- Ag(110)/monolayer Bi2Se3: ML-r2SCAN+rVV10 with HSE06 band edges (remark: this method failed a lab check) Schottky barrier to the conduction band -0.9 eV
- VTe2/monolayer MoSi2N4: ML-r2SCAN+rVV10 with HSE06 band edges (remark: this method failed a lab check) Schottky barrier to the conduction band 1.1 eV
- 1T-TaSe2/monolayer WSi2N4: ML-r2SCAN+rVV10 with HSE06 band edges (remark: this method failed a lab check) Schottky barrier to the conduction band 2.0 eV
- HfSiS/monolayer MoSSe (S side down): ML-r2SCAN+rVV10 with HSE06 band edges (remark: this method failed a lab check) Schottky barrier to the conduction band 0.5 eV
- monolayer PtSe2 on TiC(100): ML-r2SCAN+rVV10 with HSE06 band edges (remark: this method failed a lab check) Schottky barrier to the conduction band 0.7 eV
- Pd(110)/monolayer InSe: ML-r2SCAN+rVV10 with HSE06 band edges (remark: this method failed a lab check) Schottky barrier to the conduction band 0.7 eV
- PtTe/monolayer ZrSe2: ML-r2SCAN+rVV10 with HSE06 band edges (remark: this method failed a lab check) Schottky barrier to the conduction band 0.2 eV
- Ti2CCl2/monolayer h-BN: ML-r2SCAN+rVV10 with HSE06 band edges (remark: this method failed a lab check) Schottky barrier to the conduction band 3.7 eV
- HfTe2/monolayer SnSe2: ML-r2SCAN+rVV10 with HSE06 band edges (remark: this method failed a lab check) Schottky barrier to the conduction band 0.2 eV
- CoSi2(111)/monolayer GaTe: ML-r2SCAN+rVV10 with HSE06 band edges (remark: this method failed a lab check) Schottky barrier to the conduction band 1.3 eV
- ZrSiS/monolayer MoSSe (Se side down): ML-r2SCAN+rVV10 with HSE06 band edges (remark: this method failed a lab check) Schottky barrier to the conduction band 1.2 eV
- monolayer MoSSe (Se side down) on Cd(0001): ML-r2SCAN+rVV10 with HSE06 band edges (remark: this method failed a lab check) Schottky barrier to the conduction band 0.5 eV
- monolayer ZrS2 on NiSi2(111): ML-r2SCAN+rVV10 with HSE06 band edges (remark: this method failed a lab check) Schottky barrier to the conduction band 0.4 eV
- Sb(01-12)/monolayer ZrS3: ML-r2SCAN+rVV10 with HSE06 band edges (remark: this method failed a lab check) Schottky barrier to the conduction band 0.1 eV
- TaN(100)/monolayer PtS2: ML-r2SCAN+rVV10 with HSE06 band edges (remark: this method failed a lab check) Schottky barrier to the conduction band 1.1 eV